Estimates, from a fitted model

It is known that O9Sr3Yb4 has an ML-estimated volume per atom of 14.26 Å³ per atom.